Formula	Space group	System	Theory	Remark	Result
MgScTiS$_4$	Pm	Ce-for-Ti substitution, growth conditions most conducive to defect formation	ML-r2SCAN+rVV10 with HSE06 band edges	further charges may be stable	defect formation energy E^f for a mid-gap Fermi level 1.17 eV
orthorhombic perovskite CaMnO$_3$ (100) on cubic CsPbBr$_3$ (110)	-	-	ML-r2SCAN+rVV10 with HSE06 band edges	-	valence band offset ΔE$_v$ (positive if lower in CsPbBr$_3$) -2.41 eV